## NaB3SeO7 (P21/c), O vacancy hopping, ion charge: -2, path: the easiest
ML-r²SCAN on a learned potential's paths results
migration barrier: 0.79 eV

## K2NdP2S7 (P21/c), Nd on P's site, in the growth that favours it most
ML-r²SCAN with HSE06 band edges results
remark: further charges may be stable
energy of defect formation with the Fermi level at the gap centre: 2.14 eV

## Fm-3m Co(100) on I4/mcm Ba3SiO5(112)
ML-r²SCAN+rVV10 results
remark: this method failed a lab check
work of separation: 0.67 J m-2

## P4/mbm Hf3Si2(110) on Pm-3m PbTiO3(100)
ML-r²SCAN+rVV10 with HSE06 band edges results
remark: this method failed a lab check
n-type Schottky barrier height: 0.15 eV

## ZrMo (Cmmm), (1 1 1)-oriented surface
an ML model of the study of adsorption in HSE06 (starting from r²SCAN's structures) results
E_ads of CO (HSE06): -2.76 eV

## melt-quenched amorphous Ni–Co–Ga (55 at.% Ni, 29 at.% Co and 16 at.% Ga)
ML-r2SCAN meta-GGA results
remark: a learned potential made the glass; the modulus is about 15% above a fully relaxed glass's
Young's modulus of elasticity: 127 GPa

## La3Co4Ge4 (Immm), Ge and Co on each other's sites, charge: 0
ML-r2SCAN meta-GGA results
formation energy of a pair of neighbouring anti-site defects: 0.98 eV

## TbIrCu3 (Cmmm), (1 3 1)-oriented surface
ML-RPBE results
adsorption energy of atomic oxygen at the GGA-RPBE level: -0.62 eV

## orthorhombic dicalcium silicide (011)/orthorhombic germanium selenide (100) junction
ML-r²SCAN+rVV10 with HSE06 band edges results
valence-band edge of Ca2Si above that of GeSe: 0.70 eV

## TiSbO4 (P21/c)
ML-HSE06 hybrid DFT results
predicted electronic band gap: 2.08 eV

## K3Au3Br8 (C2/c), (101) surface
ML-r²SCAN+rVV10 results
IP: 6.11 eV

## LaCu4Ru8 (I4/mmm)
ML-r2SCAN meta-GGA results
predicted electronic band gap: 0.00 eV